Surrogate-model predictions for known or invented materials (not first-principles results).

C12H10CuN6O3 (P-1) | ML-r2SCAN+rVV10 | average electron effective mass: 22.9 mₑ
SrCo2Zr2O7 (C2/m) | ML-r2SCAN+U | average electron effective mass: 1.53 mₑ
Ba1 Cd1 F4 (Cmc2_1) | ML-r²SCAN | average electron effective mass: 0.56 mₑ
LaNb7O19 (P-6c2) | ML-r²SCAN | average electron effective mass: 2.68 mₑ
H9 Sr1 Tc1 (P6_3/mmc) | ML-r²SCAN | average electron effective mass: 1.16 mₑ
Hf9 Li1 N16 Re1 Zn2 (Pmn2_1) | ML-r²SCAN | average electron effective mass: 1.13 mₑ
Cu3 Ir2 Na1 O6 (P-1) | ML-r2SCAN, over all directions | average electron effective mass: 3.0 mₑ
Al1 Ba4 O10 Sc1 Tl2 (P-4m2) | ML-r²SCAN | average electron effective mass: 0.45 mₑ